{"formula": "Ge10H18O4Pb", "sg": "P-1, #2", "xc": "ML-hybrid DFT (HSE06)", "predicted energy gap including spin-orbit interaction [eV]": 3.31}
{"formula": "Ta3Cu", "sg": "Pbca, #61", "xc": "ML-DFT (r2SCAN)", "Im(ε) at 633 nm": 24.7}
{"formula": "Zr12ZnRu2Pt15", "sg": "P4/mmm, #123", "xc": "ML-DFT (r2SCAN)", "Θ_D [K]": 289}
{"formula": "CaYGa3O7", "sg": "Cmm2", "xc": "ML-r²SCAN+SOC", "spin-splitting coefficient α_CB [eV Å]": 0.0560}
{"formula": "SiSeS", "sg": "P2_1/c, #14", "case": "point defect In_Si", "xc": "ML-r²SCAN+rVV10, against HSE06's band edges", "min(E_T − E_V, E_C − E_T) for the deepest defect level [eV]": 1.05}
{"formula": "BaAl4Sb2O12", "sg": "I4/m, #87", "xc": "ML-DFT (r2SCAN)", "vibrational free energy at 600 K [meV/atom]": -7}
{"formula": "InTeCl", "sg": "P2_1/c, #14", "case": "at 300 K", "xc": "ML-r²SCAN+rVV10", "percent of heat-carrying phonon scattering due to four-phonon processes": 17.0}
{"formula": "Ba2Cu2ZrTe5", "sg": "C2/m", "xc": "ML-r²SCAN+rVV10", "gap to the next-higher conduction band [eV]": 1.04}
{"formula": "TiGe2 on a ZnO(10-10) substrate", "xc": "ML-r²SCAN with HSE06 band edges", "remark": "this method failed a lab check", "Schottky barrier to the valence band [eV]": 2.77}
{"formula": "Zr5IrPd4", "sg": "P4/mmm", "xc": "ML-DFT (r2SCAN)", "longitudinal wave speed c_L [km/s]": 4.43}
{"formula": "NiGa2O4", "sg": "I41/amd", "xc": "ML-DFT (r2SCAN)", "vibrational free energy at 298 K [meV/atom]": 48}
{"formula": "Li3AuS3", "sg": "Pna2_1, #33", "case": "(100)-oriented surface", "xc": "ML-DFT (r2SCAN)", "predicted surface gap [eV]": 1.69}